# A fitted model's guesses for possibly hypothetical materials (not calculations)

tetragonal Ir1 Mg3 (I4/mmm, tetragonal) by ML-r²SCAN -> plasma frequency 5.2 eV
β-In0.25Ga1.75O3/β-Al1.25In0.25Ga0.5O3 on β-Al0.75Ga1.25O3(010) by an ML model of a dielectric-dependent hybrid with spin–orbit coupling (remark: this method failed a lab check) -> valence band offset E_v(β-In0.25Ga1.75O3) − E_v(β-Al1.25In0.25Ga0.5O3) 0.1 eV
Ca3Zr3Ti6O20 (P1), Ca migration by the vacancy mechanism, charge: 2, path: the easiest by ML-r2SCAN+U on a learned potential's paths -> migration barrier 2.4 eV
bismuth tantalum tungsten oxide glass (Ta/(Bi+Ta+W) = 0.06, W/(Bi+Ta+W) = 0.04) by ML-r²SCAN (remark: a learned potential made the glass) -> static relative permittivity 27
cubic As1 Li3 O4 (P-43n, cubic) by ML-HSE06 with spin–orbit coupling -> effective hole mass 7 m_0
orthorhombic Al1 Te1 Ti2 (C222, orthorhombic) by ML-r²SCAN -> K_0 94 GPa
tetragonal Fe17 O32 Rb13 (I-4, tetragonal) by ML-HSE06, on the structure from r2SCAN+U -> high-frequency dielectric constant ε_∞ 3.4
MgNiSnO4 (P4122), (211) surface by ML-r²SCAN -> IP 5.2 eV
tetragonal Hf3 Si1 (I-4, tetragonal) by ML-r2SCAN+rVV10 -> modulus of rigidity (G) 73 GPa
AlP/GaAs0.875Sb0.125 on GaAs0.9375P0.0625(001) by ML-HSE06 with spin–orbit coupling (remark: this method failed a lab check) -> conduction band offset E_c(GaAs0.875Sb0.125) − E_c(AlP) 0.3 eV
monoclinic Cs4 O18 P6 Sr1 (C2, monoclinic) by ML-r²SCAN -> effective hole mass 27 m_0
rhombohedral Li1 Pa1 S6 Sb2 (R3, rhombohedral) by ML-HSE06 -> high-frequency dielectric constant ε_∞ 7.8
tetragonal O4 Ti3 (I4/mmm, tetragonal) by ML-r²SCAN -> estimated bandgap 0.0 eV
NaMgGaF6 (P-31c), F vacancy by ML-r2SCAN with HSE06 band edges (remark: further charges may be stable) -> (0/-1) charge transition level above the VBM 6.7 eV
Hg0.25Zn0.75Se0.625Te0.375/In0.4375Al0.4375Ga0.125As0.375P0.125Sb0.5 heterostructure, coherently strained to (110)-oriented ZnTe by ML-HSE06 with spin–orbit coupling (remark: this method failed a lab check) -> conduction band offset E_c(In0.4375Al0.4375Ga0.125As0.375P0.125Sb0.5) − E_c(Hg0.25Zn0.75Se0.625Te0.375) 0.4 eV
SrHf0.5Ti0.5O3/CaSnO3 heterostructure, coherently strained to (001)-oriented SrSnO3 by an ML model of a dielectric-dependent hybrid with spin–orbit coupling (remark: this method failed a lab check) -> conduction band offset E_c(CaSnO3) − E_c(SrHf0.5Ti0.5O3) -0.6 eV
monoclinic B1 Ba2 In1 Sn1 (P2_1/m, monoclinic) by ML-r2SCAN+rVV10 -> plasma frequency 2.1 eV
silicon strontium aluminum oxide glass (Sr/(Si+Sr+Al) = 0.2, Al/(Si+Sr+Al) = 0.17) by ML-r²SCAN (remark: a learned potential made the glass) -> estimated bandgap with tail states 4.4 eV
Ti(0001)/SrO-terminated SrTiO3(001) interface by ML-r2SCAN+rVV10 with HSE06 band edges -> n-type barrier height 0.0 eV
trigonal S1 Sb2 (P-3m1, trigonal), pair of Sb_S and S_Sb antisite defects, charge: 0 by ML-r2SCAN+rVV10 -> site-exchange energy for two neighboring atoms 0.2 eV
NiCu3 (Pm-3m) by ML-r²SCAN -> E_form 0.0 eV/atom
triclinic C16H10BrNO3 (P-1, triclinic) by ML-r2SCAN+rVV10 -> effective hole mass 8 m_0
rhombohedral Mn4 N3 (R-3m, rhombohedral) by ML-r²SCAN -> E_form -0.5 eV/atom
BaSnO3/SrHfO3 heterostructure, coherently strained to (001)-oriented GdScO3 by an ML model of a dielectric-dependent hybrid with spin–orbit coupling (remark: this method failed a lab check) -> conduction band offset E_c(SrHfO3) − E_c(BaSnO3) 3.0 eV
cubic Bi2 Ca1 O4 (Fd-3m, cubic), temperature: 300 by ML-r²SCAN -> isotopically pure average lattice thermal conductivity at room temperature (r2SCAN, BTE) 3 W m⁻¹ K⁻¹
CsRbHgI4 (P21/m) by ML-r2SCAN+rVV10 -> E_form -1.2 eV/atom
monolayer GaTe on TaSe2 by ML-r2SCAN+rVV10 with HSE06 band edges (remark: this method failed a lab check) -> n-type barrier height 1.7 eV
cubic Mn (I-43m, cubic), single aluminum impurity atom by ML-r²SCAN -> solution energy relative to the elemental solute -0.8 eV
aluminum hafnium tantalum oxide glass (Hf/(Al+Hf+Ta) = 0.32, Ta/(Al+Hf+Ta) = 0.04) by ML-r2SCAN with HSE06's shift (remark: a learned potential made the glass; this method failed a lab check) -> estimated E_Tauc 5.5 eV
SiHfON glass (24.9 at.% Si, 12.8 at.% Hf, 36.1 at.% O and 26.2 at.% N) by ML-r²SCAN (remark: a learned potential made the glass) -> static relative permittivity 10
zirconium yttrium oxide glass (Y/(Zr+Y) = 0.34) by ML-r2SCAN+rVV10 (remark: a learned potential made the glass) -> ρ 5.4 g/cm³
orthorhombic Cu1 Sn1 Tb1 (Pnma, orthorhombic) by ML-r²SCAN (remark: 4f levels left out) -> estimated bandgap 0.0 eV